Surrogate-model predictions

Task: estimate the estimated r2SCAN+rVV10 result for a tetragonal PrOI(001)/hexagonal CdS(10-10) junction.
Answer: ideal work of separation (W_sep) 0.25 J m-2

Task: estimate the estimated r2SCAN+rVV10 result for Pm-3m YPt3(100) on I4/mmm In(110).
Answer: ideal work of separation (W_sep) 3.41 J m-2

Task: estimate the estimated r2SCAN+rVV10 result for a δ-Ni2Si(001)/ZrSi2-type HfGe2(021) junction.
Answer: ideal work of separation (W_sep) 2.71 J m-2

Q: What does estimated r2SCAN+rVV10 give for Pm-3m LuPd(110) on P42/mnm SnO2(101) (remark: this method failed a lab check: work of separation)?
A: The ideal work of separation (W_sep) is 3.49 J m-2.

Task: estimate the estimated r2SCAN+rVV10 result for Pm-3m TiTc(111) on Cmcm TaB(010).
Answer: ideal work of separation (W_sep) 5.72 J m-2

Q: What does estimated r2SCAN+rVV10 give for a cubic TaN(100)/cubic TmMg(110) junction?
A: The ideal work of separation (W_sep) is 2.8 J m-2.

Task: estimate the estimated r2SCAN+rVV10 result for the Ca(111)/Sr-terminated cubic perovskite-type SrVO3(001) interface (remark: this method has passed no lab check, and failed one on pairs that react).
Answer: separation work 0.77 J m-2

Task: estimate the estimated r2SCAN+rVV10 result for a Chevrel-phase Mo3Te4(01-12)/half-Heusler LiAlGe(110) junction (remark: this method failed a lab check: work of separation).
Answer: ideal work of separation (W_sep) 0.74 J m-2

Task: estimate the estimated r2SCAN+rVV10 result for a spinel Mg2GeO4(110)/cubic BP(110) junction.
Answer: ideal work of separation (W_sep) 2.09 J m-2

Q: What does estimated r2SCAN+rVV10 give for the Zr(0001)/litharge-type SnO(001) interface (remark: this method failed a lab check: a work of adhesion's change between two substrates)?
A: The separation work is 1.53 J m-2.

Q: What does estimated r2SCAN+rVV10 give for R-3m Sr3P2O8(01-12) on Pnnm In4Te3(010)?
A: The ideal work of separation (W_sep) is 0.38 J m-2.

Task: estimate the estimated r2SCAN+rVV10 result for a cubic PtSn2(110)/cubic DyH2(111) junction.
Answer: ideal work of separation (W_sep) 1.61 J m-2

Task: estimate the estimated r2SCAN+rVV10 result for I4/mmm Pr2O2Te(101) on Pnnm InS(100).
Answer: ideal work of separation (W_sep) 0.5 J m-2

Task: estimate the estimated r2SCAN+rVV10 result for a cubic Ir(100)/monoclinic TaSb2(10-1) junction.
Answer: ideal work of separation (W_sep) 3.17 J m-2

Task: estimate the estimated r2SCAN+rVV10 result for a cubic PbTe(110)/half-Heusler ThNiSn(110) junction.
Answer: ideal work of separation (W_sep) 1.88 J m-2

Q: What does estimated r2SCAN+rVV10 give for an orthorhombic Zr3AlN(010)/orthorhombic FeAl6(100) junction?
A: The ideal work of separation (W_sep) is 3.49 J m-2.

Task: estimate the estimated r2SCAN+rVV10 result for P4/nmm HfSiS(001) on P6/mmm AlB2(0001).
Answer: ideal work of separation (W_sep) 0.82 J m-2

Q: What does estimated r2SCAN+rVV10 give for a rhombohedral Pt3Te4(0001)/orthorhombic Ta3N5(001) junction (remark: this method failed a lab check: work of separation)?
A: The ideal work of separation (W_sep) is 0.72 J m-2.

Task: estimate the estimated r2SCAN+rVV10 result for the Na(110)/thortveitite-type Y2Si2O7(110) interface (remark: this method failed a lab check: a work of adhesion's change between two substrates).
Answer: separation work 0.65 J m-2

Task: estimate the estimated r2SCAN+rVV10 result for P63/mmc Nb2AlC(0001) on Fm-3m Li3Sb(111) (remark: this method failed a lab check: work of separation).
Answer: ideal work of separation (W_sep) 1.67 J m-2

Q: What does estimated r2SCAN+rVV10 give for a cation-ordered rock-salt Li3NbO4(100)/cubic TiNiSn(100) junction?
A: The ideal work of separation (W_sep) is 0.9 J m-2.

Q: What does estimated r2SCAN+rVV10 give for P63/mmc Ti(10-10) on R-3m GaGeTe(0001) (remark: this method failed a lab check: work of separation)?
A: The ideal work of separation (W_sep) is 1.82 J m-2.

Q: What does estimated r2SCAN+rVV10 give for a delafossite PtCoO2(0001)/hexagonal CuAlO2(11-20) junction (remark: this method failed a lab check: work of separation)?
A: The ideal work of separation (W_sep) is 2.68 J m-2.

Q: What does estimated r2SCAN+rVV10 give for Aea2 Si2CN4(100) on Fm-3m CaO(100)?
A: The ideal work of separation (W_sep) is 1.65 J m-2.